According to ML-r2SCAN+rVV10 with HSE06 band edges, TaN (10-10) (P-6m2) on orthorhombic SrSnO3 (101), coincidence cell 3 (remark: this method failed a lab check) has an n-type SBH of 0.5 eV. At the ML-r2SCAN+rVV10 with HSE06 band edges level, P63/mmc VP(10-10) on I-42d CuInSe2(101) (remark: this method failed a lab check) shows an n-type SBH of 0.0 eV. According to ML-r2SCAN+rVV10 with HSE06 band edges, cubic Nb3Ge (100) on hexagonal LiO (0001) (remark: this method failed a lab check) has an n-type SBH of 2.7 eV. According to ML-r2SCAN+rVV10 with HSE06 band edges, monoclinic Nb2Se (001) on cubic perovskite RbCaF3 (100) (remark: this method failed a lab check) has an n-type SBH of 2.7 eV. At the ML-r2SCAN+rVV10 with HSE06 band edges level, orthorhombic TiGe2 (111) on orthorhombic MgSiN2 (010) (remark: this method failed a lab check) shows an n-type SBH of 2.8 eV. According to ML-r2SCAN+rVV10 with HSE06 band edges, P63/mmc NbSe2(0001) on I4/mmm Ca4As2O(001) (remark: this method failed a lab check) has an n-type SBH of 1.6 eV. At the ML-r2SCAN+rVV10 with HSE06 band edges level, fcc Cu (100) on hexagonal BaAgSb (0001), coincidence cell 2 (remark: this method failed a lab check) shows an n-type SBH of 0.8 eV. According to ML-r2SCAN+rVV10 with HSE06 band edges, hexagonal Hf2S (0001) on scheelite HfGeO4 (112) (remark: this method failed a lab check) has an n-type SBH of 1.4 eV. At the ML-r2SCAN+rVV10 with HSE06 band edges level, 3C-Ag (110) on orthorhombic Sc2S3 (001) (remark: this method failed a lab check) shows an n-type SBH of 0.3 eV. According to ML-r2SCAN+rVV10 with HSE06 band edges, B35 CoSn (0001) on calcium ferrite-type SrIn2O4 (001) (remark: this method failed a lab check) has an n-type SBH of 0.4 eV. At the ML-r2SCAN+rVV10 with HSE06 band edges level, B2 NdZn (111) on orthorhombic As2O5 (101) (remark: this method failed a lab check; 4f levels left out) shows an n-type SBH of 0.0 eV. According to ML-r2SCAN+rVV10 with HSE06 band edges, hexagonal C (0001) on rhombohedral InF3 (01-12) (remark: this method failed a lab check) has an n-type SBH of 0.2 eV. At the ML-r2SCAN+rVV10 with HSE06 band edges level, tetragonal TiAl (110) on hexagonal MoSe2 (0001) (remark: this method failed a lab check) shows an n-type SBH of 0.5 eV. According to ML-r2SCAN+rVV10 with HSE06 band edges, orthorhombic IrGe (001) on zinc-blende BN (110) (remark: this method failed a lab check) has an n-type SBH of 3.0 eV. At the ML-r2SCAN+rVV10 with HSE06 band edges level, hexagonal Hf5Ge3 (10-10) on tetragonal CuBSe2 (110) (remark: this method failed a lab check) shows an n-type SBH of 1.3 eV. According to ML-r2SCAN+rVV10 with HSE06 band edges, Fm-3m Ag(111) on P4/nmm BaHCl(001) (remark: this method failed a lab check) has an n-type SBH of 1.9 eV. According to ML-r2SCAN+rVV10 with HSE06 band edges, cubic TmAu (110) on α-BaCu2Se2 (001) (remark: this method failed a lab check; 4f levels left out) has an n-type SBH of 0.9 eV. According to ML-r2SCAN+rVV10 with HSE06 band edges, monoclinic Nb6C5 (11-1) on trigonal Se (10-10) (remark: this method failed a lab check) has an n-type SBH of 1.1 eV. At the ML-r2SCAN+rVV10 with HSE06 band edges level, Fm-3m NiSi2(111) on Pnma GeSe(100) (remark: this method failed a lab check) shows an n-type SBH of 0.6 eV. According to ML-r2SCAN+rVV10 with HSE06 band edges, Pmmn Cu3Al(100) on P41212 TeO2(101) (remark: this method failed a lab check) has an n-type SBH of 1.5 eV. According to ML-r2SCAN+rVV10 with HSE06 band edges, 413 MAX phase AlTi4N3 (0001) on β-SiB3 (110) (remark: this method failed a lab check) has an n-type SBH of 0.8 eV. At the ML-r2SCAN+rVV10 with HSE06 band edges level, I41/amd Sn(100) on Ia-3 Lu2O3(100) (remark: this method failed a lab check) shows an n-type SBH of 1.9 eV. At the ML-r2SCAN+rVV10 with HSE06 band edges level, I41md TaAs(103) on Fm-3m SrO(100) (remark: this method failed a lab check) shows an n-type SBH of 2.8 eV. At the ML-r2SCAN+rVV10 with HSE06 band edges level, tetragonal Pt2Si (100) on t-ZrO2 (001) (remark: this method failed a lab check) shows an n-type SBH of 1.4 eV. At the ML-r2SCAN+rVV10 with HSE06 band edges level, P63/mmc C(0001) on P63/mmc LiO(11-20) (remark: this method failed a lab check) shows an n-type SBH of 2.5 eV. At the ML-r2SCAN+rVV10 with HSE06 band edges level, orthorhombic YSi (111) on wurtzite-derived Zn2PN3 (100) (remark: this method failed a lab check) shows an n-type SBH of 2.0 eV. At the ML-r2SCAN+rVV10 with HSE06 band edges level, Fm-3m Pt(111) on Fm-3m CeO2(110) (remark: this method failed a lab check) shows an n-type SBH of 0.9 eV. According to ML-r2SCAN+rVV10 with HSE06 band edges, body-centered cubic Ta (110) on tetragonal BiOBr (001) (remark: this method failed a lab check) has an n-type SBH of -0.5 eV. At the ML-r2SCAN+rVV10 with HSE06 band edges level, Im-3m Fe(100) on R3m InSe(0001) (remark: this method failed a lab check) shows an n-type SBH of 0.6 eV. At the ML-r2SCAN+rVV10 with HSE06 band edges level, cubic TiRu (100) on tetragonal NiSi3P4 (100) (remark: this method failed a lab check) shows an n-type SBH of 0.5 eV. According to ML-r2SCAN+rVV10 with HSE06 band edges, cubic ScAl3 (110) on orthorhombic Ca2SnO4 (111) (remark: this method failed a lab check) has an n-type SBH of 0.5 eV. At the ML-r2SCAN+rVV10 with HSE06 band edges level, face-centered cubic Pt (100) on cubic RuSi (100) (remark: this method failed a lab check) shows an n-type SBH of 0.4 eV.